crystal, symmetry, functional, Im ε_inter at ħω = 1.25 eV
Zn4Cu5Pt, "P4/mmm, No. 123", ML-DFT-r2SCAN, 17.2